{"compound": "MoNa3O3F3", "space_group": "No. 146", "method": "ML-r²SCAN", "remark": "without LO-TO splitting", "top zone-centre optical mode [cm-1]": 897}
{"compound": "OsTa8", "space_group": "No. 139", "system": "(110) facet", "method": "ML-r²SCAN", "work function [eV]": 4.77}
{"compound": "a-ZnO–Ga2O3–Al2O3 (90.1 mol% ZnO, 5.5 mol% Ga2O3, 4.4 mol% Al2O3)", "method": "ML-r2SCAN+rVV10", "remark": "a learned potential made the glass", "volumetric mass density [g/cm3]": 5.24}
{"compound": "Au20P11", "space_group": "No. 38", "method": "ML-r²SCAN", "modulus of rigidity [GPa]": 22.2}
{"compound": "a-Ta2O5–BaO–Lu2O3 (36.9 mol% Ta2O5, 46.2 mol% BaO, 16.9 mol% Lu2O3)", "method": "ML-r²SCAN", "remark": "a learned potential made the glass", "static relative permittivity": 14.7}
{"compound": "Y5AsSe5", "space_group": "No. 12", "method": "ML-r²SCAN", "modulus of rigidity [GPa]": 43.5}
{"compound": "Mo2Sc3C3", "space_group": "No. 139", "system": "(001) facet", "method": "an ML model of the study of adsorption in HSE06+D4 (starting from r2SCAN's structures)", "ΔE_ads(NH3) at the HSE06-D4 level [eV]": -1.27}
{"compound": "Ti4IrPd3", "space_group": "P4/mmm", "method": "ML-r²SCAN", "plasma frequency [eV]": 4.19}
{"compound": "3C-SiC(110) with an IrSi overlayer", "method": "ML-r²SCAN", "interface energy [J m-2]": 1.97}
{"compound": "bilayer Sb2O3", "method": "ML-r2SCAN+rVV10", "remark": "this method failed a lab check", "reversible work of separation per unit interface area [J m-2]": 0.349}
{"compound": "Hf7Zr12Al8In3B28", "space_group": "F-43m", "method": "ML-r2SCAN, quasi-harmonic to first order", "mean linear thermal expansion coefficient at 300 K from r2SCAN [ppm/K]": 6.9}
{"compound": "CdSe(0001) with an ErAs overlayer", "method": "ML-r2SCAN with HSE06 band edges", "remark": "this method failed a lab check; 4f levels left out", "n-type SBH [eV]": -0.27}